# Surrogate-model predictions for real and hypothetical materials (not simulated directly)

According to ML-r²SCAN+D3, amorphous As61Sb10Se29 (remark: a learned potential made the glass) has a formation energy of 0.05 eV/atom.
At the ML-HSE06 hybrid DFT level, K3YAc2S6 [C2/m] shows an estimated band gap of 3.65 eV.
According to ML-r²SCAN+U, the (01-14) facet of Ba2RuO6 [P-3m1, no. 164] has an ionization potential of 5.82 eV.
At the ML-r2SCAN meta-GGA level, SnMn3O6 [Cmmm, no. 65] shows a shear modulus of 69 GPa.
According to ML-HSE06 hybrid DFT, WSeO4 [C2] has an estimated band gap of 1.95 eV.
According to ML-r²SCAN+rVV10, NaNd5Se8 [R-3] has a formation energy of -2.11 eV per atom.
According to ML-r²SCAN+U, Ca3InMn4S12 [Pm, no. 6] has a plasma frequency of 1.17 eV.
According to ML-r²SCAN+rVV10, PtO2(010) (Pnnm) on CuInS2(110) (I-42d) (remark: this method failed a lab check) has a work of separation of 1.66 J/m².
At the ML-r²SCAN+rVV10, averaged at 300 K level, Mg3HfO5 [Pnna, no. 52] shows a mean hole mass of 2.34 mₑ.
At the ML-r²SCAN+rVV10 level, AlInN2(010) (Pmc21) [wurtzite (10-10)] on Ca3GeO(110) (Imma) (remark: this method failed a lab check) shows a work of separation of 1.93 J/m².
According to ML-r2SCAN meta-GGA, KAlTl2InF8 [P2, no. 3] has a formation energy of -2.84 eV per atom.
At the ML-r2SCAN meta-GGA level, Sn3Cr/HfO2 (remark: a learned potential made the glass) shows a unrelaxed work of separation of 0.57 J/m².
At the ML-r2SCAN meta-GGA level, the (10-1) facet of NaLi2Dy3W6O24 [P1, no. 1] (from the bulk band edges) (remark: 4f levels left out) shows an ionization potential of 7.75 eV.
According to ML-r²SCAN with HSE06 band edges, a film of LaRu2 on β-Ga2O3(001) (remark: this method failed a lab check) has an electron barrier of 0.01 eV.
According to ML-r²SCAN+rVV10 with HSE06 band edges, the interface between Pt3Sn(111) and diamond-type C(110) has an electron barrier of 4.10 eV.
According to ML-r2SCAN meta-GGA, the (011) surface of YSb2O7 [P-1] has a surface energy of 0.91 J/m².
According to ML-r2SCAN meta-GGA, Fe3ScO6 [C2/c, no. 15] has a static dielectric constant of 20.0.
According to ML-r2SCAN meta-GGA, LaY3Sc16P20 [Immm, no. 71] has a plasma frequency of 1.99 eV.
According to ML-r2SCAN meta-GGA, Be3Ir/HfO2, with 2 interfacial O atoms per nm² (remark: a learned potential made the glass; this method failed a lab check) has an effective work function of 3.72 eV.
According to ML-r²SCAN+rVV10, Ga5As72S23 glass (at.%) (remark: a learned potential made the glass) has a formation energy of -0.03 eV/atom.
According to an ML model of a learned potential, amorphous Y47Al46Si7 oxide has a density of 4.06 g/cm³.
At the ML-r2SCAN meta-GGA level, (GeO2)0.621(BaO)0.326(P2O5)0.053 glass (remark: a learned potential made the glass) shows a static dielectric constant of 9.5.
At the ML-r²SCAN+rVV10 level, In2O3–ZnO–SnO2 glass (55 mol% In2O3, 35.7 mol% ZnO, 9.3 mol% SnO2) (remark: a learned potential made the glass) shows a Young's modulus of 108 GPa.
At the ML-r²SCAN+rVV10 with HSE06 band edges level, Si3N4(11-20) (P63/m) on a Lu2WO6(100) (P2/c) substrate shows a valence offset (film less substrate) of 2.09 eV.